crystal, space group, system, functional, remark, result
Bi₂Ra₂S₅, "P2₁/c, no. 14", Y substitutional on Bi, ML-r²SCAN with HSE06 band edges, further charges may be stable, donor level (+1/0) below Ec 1.78 eV
FeYCa, "P-6m2, no. 187", -, ML-r2SCAN meta-GGA, -, density ρ 3.53 g/cm3
CaZnO2, P63/mmc, -, ML-r²SCAN+U, -, hole polaron binding energy 250 meV
Sr3Y(BO3)3, R-3, -, ML-r2SCAN meta-GGA, -, largest phonon band gap 253 cm-1
AgV₂NbO₈, "P-1, no. 2", -, ML-r²SCAN shifted to the HSE06 gap, -, double refraction at long wavelengths 0.153
WSm₂K₂O₇, "R-3c, no. 167", -, ML-r2SCAN meta-GGA, -, hole eff. mass (c direction) 8.6 m_0
GaRh₄Sc₅, "P4/mmm, no. 123", -, ML-r2SCAN meta-GGA, -, interband ε2 at 1.25 eV 29.0
AlMg₁₁Ca, "C2/m, no. 12", -, ML-r2SCAN meta-GGA, -, universal anisotropy index A^U 0.171
InP₀.₆₈₇₅As₀.₃₁₂₅/InP₀.₉₃₇₅As₀.₀₆₂₅ interface on a (110) InP substrate, -, -, ML-HSE06+SOC, -, estimated Eg(InAs₀.₀₆₂₅P₀.₉₃₇₅) 1.32 eV
PdCaSrNa₇, "P4mm, no. 99", -, ML-r2SCAN meta-GGA, -, Young's modulus (Y) 13.8 GPa
Mg5RhGa2, Pbam, -, ML-r2SCAN meta-GGA, -, 550 nm reflectance 68.1 %
Ir₂VTi₃, "Cmmm, no. 65", -, ML-r2SCAN meta-GGA, -, universal anisotropy index A^U 0.151